Q: What does ML-r2SCAN+rVV10 with HSE06 band edges give for the point defect H_{Te} in CdHgTe2 (No. 115) (in the growth that favours it most) (remark: further charges may be stable)?
A: The defect formation energy with E_F halfway between the VBM and CBM is 1.8 eV.

Task: estimate the ML model of the study of a defect (r2SCAN+rVV10, against HSE06's band edges, with one trapped carrier's self-interaction removed) result for the point defect Fe_{S} in ScCuPbS3 (No. 63) (remark: further charges may be stable).
Answer: E_f(defect) at E_F = (E_V + E_C)/2 for the most favorable chemical potentials 2.8 eV

Task: estimate the ML-r2SCAN with HSE06 band edges result for the point defect V_{Tl} in SnTl2As2O6 (No. 164) (in the growth that favours it most) (remark: further charges may be stable).
Answer: defect formation energy with E_F halfway between the VBM and CBM 0.4 eV

Task: estimate the ML-r2SCAN with HSE06 band edges result for the point defect Vac_{V} in VRhMnSe4 (No. 1) (in the growth that favours it most) (remark: further charges may be stable).
Answer: defect formation energy with E_F halfway between the VBM and CBM 1.1 eV

Task: estimate the ML-r2SCAN with HSE06 band edges result for the point defect N_{S} in CdS (No. 216) (in the growth that favours it most) (remark: further charges may be stable).
Answer: defect formation energy with E_F halfway between the VBM and CBM 3.1 eV

Task: estimate the ML-r2SCAN with HSE06 band edges result for the point defect F_{Se} in CuBSe2 (No. 122) (in the growth that favours it most) (remark: further charges may be stable).
Answer: defect formation energy with E_F halfway between the VBM and CBM 2.3 eV

Q: What does ML-r2SCAN+rVV10 with HSE06 band edges give for Te on Zn's site in MgZnTe2 (P3m1) (in the growth that favours it most) (remark: further charges may be stable)?
A: The defect formation energy with E_F halfway between the VBM and CBM is 1.6 eV.

Q: What does an ML model of the study of a defect (r2SCAN, against HSE06's band edges) give for the point defect Hg_{Be} in WBe3N4 (No. 31) (remark: further charges may be stable)?
A: The E_f(defect) at E_F = (E_V + E_C)/2 for the most favorable chemical potentials is 3.1 eV.